Predictions of a model fitted to DFT for real and hypothetical materials (not calculations).

Zr₃MnRh₂ (space group Cmmm) was studied in ML-DFT-r2SCAN, where its bulk modulus equals 139 GPa.
Ba₃Ag₃Sn (space group C2/m) was studied in ML-DFT-r2SCAN, where its bulk modulus equals 27.5 GPa.
Within ML-DFT-r2SCAN, Zr₂TiGeTe₈ (space group P2) is found to have a bulk modulus of 20.8 GPa.
Pr₃ScO₆ (space group Cmc2₁) was studied in ML-DFT-r2SCAN, where its bulk modulus equals 126 GPa.
Within ML-DFT-r2SCAN, Tm₃Ti₂Ir₃Pd₃ (space group Pmmm) is found to have a bulk modulus of 155 GPa.
Within ML-DFT-r2SCAN, CaOsCu₆ (space group P4/mmm) is found to have a bulk modulus of 118 GPa.
Within ML-r2SCAN+rVV10, ZnGaAlTe₂Se₂ (space group P1) is found to have a bulk modulus of 41.3 GPa.
AlV₂GaO₈ (space group I4̄3d) was studied in ML-DFT-r2SCAN, where its bulk modulus equals 48.2 GPa.
Within ML-DFT-r2SCAN, La₄Y₂Ir₃Pt₃C₃ (space group P4mm) is found to have a bulk modulus of 119 GPa.
Within ML-r2SCAN+rVV10, NbC₂Se₆ (space group P1) is found to have a bulk modulus of 23.8 GPa.
K₅Ni₂Cr₃O₁₀ (space group P1̄) was studied in ML-DFT-r2SCAN, where its bulk modulus equals 77 GPa.
Within ML-r2SCAN+rVV10, Bi₂₄LiGe₇S₄₈ (space group P1) is found to have a bulk modulus of 34.2 GPa.
Within ML-DFT-r2SCAN, TaW₅Mn₄ (space group P4/mmm) is found to have a bulk modulus of 251 GPa.
Within ML-DFT-r2SCAN, PdCuZn₂ (space group Pmmn) is found to have a bulk modulus of 146 GPa.
Co₂AgHgIr₂Se₆ (space group P6̄m2) was studied in ML-r2SCAN+rVV10, where its bulk modulus equals 86 GPa.
KYTe2O8 (space group Pbcn) was studied in ML-DFT-r2SCAN, where its bulk modulus equals 70 GPa.
BeGe3O7 (space group Cmcm) was studied in ML-DFT-r2SCAN, where its bulk modulus equals 215 GPa.
Within ML-DFT-r2SCAN, GdNbO₄ (space group C2/c) is found to have a bulk modulus of 146 GPa.
Within ML-r2SCAN+rVV10, Ag2BeSiTe2S2 (space group C2) is found to have a bulk modulus of 60 GPa.
Within ML-r2SCAN+rVV10, Sc₅Ge₄Se₁₄ (space group C2/m) is found to have a bulk modulus of 30.0 GPa.
Within ML-DFT-r2SCAN, Cs₂TaF₇ (space group P1) is found to have a bulk modulus of 16.9 GPa.
Within ML-DFT-PBEsol, SrCa₃Te₄ (space group P1̄) is found to have a bulk modulus of 38.1 GPa.
Pt₄Hf₃S₁₄ (space group P3̄) was studied in ML-r2SCAN+rVV10, where its bulk modulus equals 40.1 GPa.
LiMo₂O₄ (space group C2/c) was studied in ML-r2SCAN+U, where its bulk modulus equals 111 GPa.